Q: What does ML-r²SCAN give for a Ru$_{2}$TiP$_{3}$(001) slab (space group Pnma)?
A: The E$_{vac}$ − E$_{F}$ is 5.0 eV.

Task: estimate the ML-r2SCAN+rVV10 result for PbSbInCl$_{6}$ (space group P$\bar{3}$1c).
Answer: formation energy per atom -1.1 eV/atom